Estimates, from a fitted model

# ML-estimated fundamental band gap [eV]; ML-estimated Debye temperature θ_D [K]
BiEu3O6 | 2.99 320
P2_12_12_1 AsPbRbS4 | 1.99 161
Sr3La3Cu6O13.9S0.1 | 1.68 416
Fm-3m Cu2PdI6 | 1.04 130
RbZn0.96Pd1.04F5 | 2.83 288
Y9Cd6In3Se4S20 | 2.39 244
EuH6Mg2 | 2.16 448
Sb2Se8SnSr3 | 0.92 200
Mn2S6Si | 2.09 350
Ta1.5Nb0.5Sn2O7 | 2.66 341
RbGd0.05Pr0.95S2 | 3.52 251
I-43m K3O4Ta | 4.63 262
AgAlCl6Cs2 | 5.04 154
Ni2S4Si | 1.49 388
Cl6LuNaRb2 | 7.14 197
BaO6Ru2 | 0.39 312
R-3 Be1.92Mg0.08SiO4 | 8.43 928
Cs2Se | 3.26 114
Rb0.6Cs0.4Br | 6.86 135
LaTeF | 1.76 265
Cm AgAlTe3Zn | 2.00 195
KZn2LaCl2O3 | 4.91 272
Rb0.7Na0.3YS2 | 3.89 301
I6NiTe2 | 1.32 117